{"formula": "Ra₃SrSb₂O₉", "sg": "#2", "xc": "ML-DFT-r2SCAN", "effective mass of the electron polaron [m_0]": 0.7}